# Output of a DFT surrogate for known or invented materials (not calculations)

NaAcSbH (P3m1) was studied in ML-hybrid DFT (HSE06), where its estimated electronic band gap equals 1.90 eV.

Within ML-DFT (r2SCAN), NaMg4O10 (No. 39) is found to have a formation energy from the elements of -1.58 eV per atom.